Machine-learning estimates, not calculations

Crystal & Theory & Remark & Work of separation [J/m²] \\
\hline
Immm Ti3B4(001) on Pm-3m TlBr(110) & surrogate r²SCAN+rVV10 & this method failed a lab check: work of separation & 1.13 \\
P-6m2 MoC(10-11) on Pnma GeSe(100) & surrogate r²SCAN+rVV10 & this method failed a lab check: work of separation & 2.15 \\
Nb$_3$B$_2$(100)/IrSi(010) & surrogate r²SCAN+rVV10 & - & 4.63 \\
P63/mmc CrSb(0001) on Cmm2 V2MoO8(010) & surrogate r²SCAN+rVV10 & this method failed a lab check: work of separation & 3.3 \\
Ir$_3$Ge$_7$(100)/LiH(100) & surrogate r²SCAN+rVV10 & this method failed a lab check: work of separation & 1 \\
Re(0001)–V-terminated V$_2$AlC(0001) (211 MAX type) interface & surrogate r²SCAN+rVV10 & this method has passed no lab check, and failed one on pairs that react & 5.76 \\
Fm-3m VH2(110) on Pnma LaLuO3(100) & surrogate r²SCAN+rVV10 & this method failed a lab check: work of separation & 1.88 \\
Ag(110)/TaO$_2$(100) & surrogate r²SCAN+rVV10 & - & 0.64 \\
ZnO(10$\bar{1}$0)/AgTaF$_6$(001) & surrogate r²SCAN+rVV10 & - & 0.81 \\
Pd$_4$Se(001)/GaP(100) & surrogate r²SCAN+rVV10 & this method failed a lab check: work of separation & 3.57 \\
V(110)/hexagonal YSi$_2$(10$\bar{1}$1) & surrogate r²SCAN+rVV10 & - & 3.56 \\
K(110)/Cu$_3$Au(100) & surrogate r²SCAN+rVV10 & - & 1.18 \\